crystal, symmetry, case, theory, remark, result
K2Ag2GeBr6, C2/m, -, ML-r2SCAN+rVV10, -, hole mass 1.18 m_e
glassy Al0.58Si0.21La0.21O1.605, -, -, ML-r2SCAN, a learned potential made the glass, static dielectric constant 10.7
C12H8O10P2W2, P-1, -, ML-r2SCAN+rVV10, -, energy of formation -0.66 eV/atom
glassy Si0.48Al0.37Ta0.15O1.89, -, -, ML-r2SCAN, a learned potential made the glass, formation energy -2.97 eV/atom
a-Al0.5Zr0.5O0.7N0.7/Si heterojunction, -, -, ML-r2SCAN with hybrid band edges, a learned potential made the glass; this method failed a lab check, electron barrier 0.70 eV
P42/mbc SeO2(100) on P213 RuSi(110), -, -, ML-r2SCAN+rVV10 with HSE06 band edges, -, valence offset (film less substrate) -2.86 eV
Sc2TeSe2, Immm, O on the Se site, ML-r2SCAN+rVV10 with HSE06 band edges, further charges may be stable, transition level above valence band (+1/0) 0.01 eV
glassy Hf0.49Si0.43La0.08O1.96, -, -, ML-r2SCAN+rVV10, a learned potential made the glass, Young's modulus 97 GPa
CaGeO3, R-3, Li interstitial defect, "an ML model of the study of a defect (r2SCAN, against HSE06's band edges)", further charges may be stable, "defect's formation energy in mid-gap, under the growth that favours it 0.50 eV"
ScGeTe3, P-31m, -, ML-r2SCAN+rVV10, -, mean electron mass 0.54 m_e
single-layer HfS2 in contact with Zn(0001), -, -, ML-r2SCAN+rVV10 with HSE06 band edges, this method failed a lab check, electron barrier 0.27 eV
Al5Ba3KGeO12Te, P2, -, ML-HSE06, -, predicted band gap 3.44 eV